Surrogate-model predictions

At the ML-r2SCAN+rVV10 level, P4/nmm CuMnAs(001) on Pm-3n Nb3Sn(111) shows a work of separation of 3.45 J/m².

At the ML-r2SCAN+rVV10 level, orthorhombic BaMgF4 (010) grown on rhombohedral Ba2BiSbO6 (11-20) shows a work of separation of 0.77 J/m².

According to ML-r2SCAN+rVV10, I4/mcm Mo2B(211) on Cmcm YGe3(001) has a work of separation of 3.11 J/m².

At the ML-r2SCAN+rVV10 level, tetragonal TiSb2 (101) grown on monoclinic In2Ge2O7 (111) (remark: this method failed a lab check: work of separation) shows a work of separation of 1.5 J/m².

According to ML-r2SCAN+rVV10, tetragonal Ni3P (101) grown on delafossite PtCoO2 (01-12) has a work of separation of 2.1 J/m².

According to ML-r2SCAN+rVV10, cubic ScS (100) grown on tetragonal NdOBr (001) (remark: this method failed a lab check: work of separation) has a work of separation of 0.38 J/m².

According to ML-r2SCAN+rVV10, I4/mmm Hf3Te2(001) on P63/mmc Pm(0001) has a work of separation of 1.44 J/m².

According to ML-r2SCAN+rVV10, cubic CdSe (110) grown on orthorhombic SiSe2 (010) has a work of separation of 0.19 J/m².